Task: estimate the ML-HSE06+SOC result for InAs0.125P0.875/In0.375Al0.5Ga0.125As0.5Sb0.5 on AlSb(001) (remark: this method failed a lab check).
Answer: valence band offset ΔE_v (positive if lower in the second layer) -0.3 eV

Q: What does ML-r2SCAN give for a (101̄1) slab of ditungsten nitride (space group P3̄1m, #162)?
A: The γ_surf is 2.8 J m-2.

Task: estimate the ML-r²SCAN+rVV10 with HSE06 band edges result for MoSSe monolayer (Se side down) on a Pb(100) electrode (remark: this method failed a lab check).
Answer: Schottky barrier height for electrons 0.6 eV

Task: estimate the ML-r²SCAN, quasi-harmonic to first order result for Mo₄ZnZr₅N₉ (space group C2/m, #12).
Answer: α_V/3 at 300 K (r2SCAN) 7 ppm/K

Q: What does ML-r2SCAN give for an Al₃Pt/amorphous HfO₂ gate stack (remark: a learned potential made the glass)?
A: The work of separation W_sep without relaxation is 2.2 J m-2.

Q: What does ML-HSE06+SOC give for GaP₀.₆₂₅As₀.₃₇₅/In₀.₁₂₅Al₀.₃₁₂₅Ga₀.₅₆₂₅As₀.₆₈₇₅P₀.₃₁₂₅ on GaAs(110) (remark: this method failed a lab check)?
A: The conduction band offset ΔE_c (positive if lower in the first layer) is 0.1 eV.

Q: What does ML-r²SCAN+rVV10 give for Si₀.₇₅Nb₀.₂₅O₁.₁₅₃N₀.₆₄₈ glass (remark: a learned potential made the glass)?
A: The formation energy is -2.2 eV/atom.

Task: estimate the ML-HSE06 result for SnLi₂HgSe₄ (space group I222, #23).
Answer: predicted E_g 2.1 eV

Task: estimate the ML-r2SCAN result for Y₂Si₉B₃₆C (space group Cmcm, #63).
Answer: shear modulus G 152 GPa

Q: What does ML-r²SCAN+rVV10 with HSE06 band edges give for Rh(001) on MgAl2O4(001) (spinel structure)?
A: The Schottky barrier height for electrons is 3.6 eV.

Task: estimate the ML-r²SCAN+rVV10 result for P42/mnm MoO2(100) on P63/mmc K3Bi(0001) (remark: this method failed a lab check).
Answer: work of separation 0.9 J m-2

Q: What does ML-r²SCAN+U give for Ta₂TiO₇ (space group Cmmm, #65) (remark: without LO-TO splitting)?
A: The maximum zone-center phonon frequency (no LO-TO splitting) is 923 1/cm.

Task: estimate the ML-r2SCAN result for amorphous As26Si6Se46S22 (remark: a learned potential made the glass).
Answer: dielectric constant κ (static) 9

Q: What does ML-r²SCAN+rVV10 give for a (001) slab of SnCe₂Rb₃S₆ (space group C2/m, #12)?
A: The workfunction is 2.2 eV.

Q: What does ML-r2SCAN give for MgSe (space group F-43m) (temperature: 300)?
A: The r2SCAN-BTE orientationally averaged lattice thermal conductivity at 300 K in the isotopically pure limit is 31 W m⁻¹ K⁻¹.

Task: estimate the ML-r²SCAN+rVV10 with HSE06 band edges result for Ni(111) on SrF2(110) (fluorite structure).
Answer: Schottky barrier height for electrons 4.0 eV

Task: estimate the ML-r2SCAN result for Bi₃GaMg₉O₂₀ (space group I23, #197).
Answer: predicted E_g 1.8 eV

Task: estimate the ML-r2SCAN result for an amorphous SiO₂/HfO₂ stack with an oxide layer whose cations are 50% scandium and 50% radium (remark: a learned potential made the glass; this method failed a lab check; the HfO2 is largely crystalline).
Answer: ΔV_T -0.69 V

Task: estimate the ML-r²SCAN+rVV10 result for (In₂O₃)₀.₄₄(Ga₂O₃)₀.₃₁(Ta₂O₅)₀.₂₅ glass (remark: a learned potential made the glass).
Answer: formation energy -2.2 eV/atom

Task: estimate the ML-r²SCAN and r²SCAN+rVV10 result for NaCa3Sb2H (space group Immm).
Answer: ε_s 17

Task: estimate the ML-r²SCAN+rVV10 result for (GeO₂)₀.₅₂₁(BaO)₀.₄₃₈(Bi₂O₃)₀.₀₄₂ glass (remark: a learned potential made the glass).
Answer: Young modulus 47 GPa

Q: What does ML-r2SCAN give for NaPdW₂O₈ (space group C2/m, #12)?
A: The conduction-band effective mass is 2.3 mₑ.

Task: estimate the ML-r2SCAN result for Sc2BiF11 (space group Ibam).
Answer: hole mass 10 mₑ

Task: estimate the ML-r2SCAN result for ScMg2Zn (space group I4/mmm).
Answer: shear modulus G 36 GPa